CsEuFe4P4 | ML-estimated bulk modulus | 63 GPa
We study VSc3B7, whose ML-estimated bulk modulus is 180 GPa.